Surrogate-model predictions

[surrogate r²SCAN+rVV10] P63/mmc Zr(0001) on P-3m1 Ni2In3(10-10): work of separation (WoS) = 3.3 J/m²
[surrogate r²SCAN+rVV10] I4/m Zr5Te4(110)/Pm-3m potassium tantalate (110) junction (remark: this method failed a lab check: work of separation): work of separation (WoS) = 1 J/m²
[surrogate r²SCAN+rVV10] Pm-3m iron rhodium (100)/Fd-3m LuIr2(100) junction: work of separation (WoS) = 4.5 J/m²
[surrogate r²SCAN+rVV10] Pm-3m YPt3(111)/Fm-3m lithium oxide (111) junction (remark: this method failed a lab check: work of separation): work of separation (WoS) = 1.1 J/m²
[surrogate r²SCAN+rVV10] Fm-3m PtSn2(111)/P-3m1 silver subfluoride (01-11) junction: work of separation (WoS) = 1.2 J/m²
[surrogate r²SCAN+rVV10] I4/mmm Ba2ZrO4(001) on Fm-3m SrCl2(111): work of separation (WoS) = 0.3 J/m²
[surrogate r²SCAN+rVV10] potassium(110) coating on tantalum(V) nitride (011) (remark: this method failed its lab check): interfacial cleavage energy = 1.2 J/m²
[surrogate r²SCAN+rVV10] Fm-3m triiron silicide (110)/P4/nmm lanthanum oxyfluoride (001) junction (remark: this method failed a lab check: work of separation): work of separation (WoS) = 1.1 J/m²
[surrogate r²SCAN+rVV10] P-3m1 lanthanum oxysulfide (0001)/Cmc2_1 aluminum tetraoxycarbide (110) junction: work of separation (WoS) = 1.2 J/m²
[surrogate r²SCAN+rVV10] Pnma titanium monosilicide (210)/P-3m1 tantalum hemicarbide (10-10) junction: work of separation (WoS) = 4.9 J/m²
[surrogate r²SCAN+rVV10] Pm-3m NbRh3(100)/Cmc2_1 potassium trisulfide (110) junction (remark: this method failed a lab check: work of separation): work of separation (WoS) = 1.8 J/m²
[surrogate r²SCAN+rVV10] Pm-3m LaPd3(110)/Pnma strontium zirconate (001) junction (remark: this method failed a lab check: work of separation): work of separation (WoS) = 1.9 J/m²